Estimates from a network trained on simulations for materials that may not exist (not simulated directly).

At the ML-r2SCAN+rVV10 level, bilayer VSe$_2$Br$_2$ (remark: this method failed a lab check) shows a work of separation of 0.229 J/m2. According to ML-HSE06 hybrid DFT, a neodymium-for-calcium substitution in orthorhombic CaAlO(BO$_3$) in Ccc2 (remark: further charges may be stable; 4f levels left out) has a (0/-1) level relative to the valence band maximum of 6.21 eV. At the ML-r2SCAN+rVV10 with HSE06 band edges level, the ruthenium(11-20)/1L phosphorene contact (remark: this method failed a lab check) shows an n-type SBH of 0.68 eV. According to an ML model of a dielectric-dependent hybrid + spin-orbit coupling, LaInO3/Ba0.5Pb0.5HfO3 on CaZr0.5Sn0.5O3(001) (remark: this method failed a lab check) has a VBO (LaInO$_3$ relative to Ba$_{0.5}$Pb$_{0.5}$HfO$_3$) of -0.24 eV. According to ML-HSE06 hybrid DFT, SrMg3Al8Se3SO12 in P4mm has an estimated band gap of 3.87 eV. At the ML-r2SCAN, without spin-orbit coupling, averaged at 300 K, over all directions level, trigonal KLiS in P3m1 shows an avg. m$_h$* of 1.76 m_0. At the ML-r2SCAN+rVV10 level, Os(0001) on C(0001) (graphite structure) (remark: this method failed a lab check) shows a work of separation of 0.62 J/m2. At the ML-r2SCAN meta-GGA level, a (111)-oriented cubic Y$_{16}$TaNi$_{15}$ surface in Fm-3m shows a surface formation energy of 1.23 J/m2. According to ML-r2SCAN meta-GGA, tetragonal Sr$_2$YbCo$_2$ReO$_{10}$ in P4/n has an estimated band gap of 0.35 eV. At the ML-r2SCAN+rVV10 level, the scandium(0001)/1L bismuth selenide contact shows a W$_{ad}$ (unrelaxed) of 5.70 J/m2. According to ML-r2SCAN+rVV10 with HSE06 band edges, Pm-3m Ti3AlC(100) on Fm-3m MgSe(100) (remark: this method failed a lab check) has an n-type SBH of 0.13 eV. According to ML-r2SCAN meta-GGA, K2LiAlP2 in Ibam has a r2SCAN-BTE orientationally averaged lattice thermal conductivity at room temperature in the isotopically pure limit of 4.0 W/(m·K). At the ML-r2SCAN meta-GGA level, a (100)-oriented monoclinic PdGa$_2$S$_4$ surface in P2/c shows a surface formation energy of 0.08 J/m2. According to ML-r2SCAN+rVV10, Cs13Nb2In6As10 in P-1 has a m$_h$* of 7.4 m_0. According to ML-r2SCAN meta-GGA, the (10-10) surface of In2TiO5 in P31c has an IP of 6.53 eV. At the ML-HSE06 hybrid DFT level, a (310)-oriented monoclinic calcium metastannate surface in C2/c (from the bulk band edges) shows an IP of 7.81 eV.